# Properties predicted by machine learning (not simulated directly)

Task: estimate the ML-r2SCAN+rVV10 result for Ba₂ClFO (space group C2/m).
Answer: estimated band gap 3.43 eV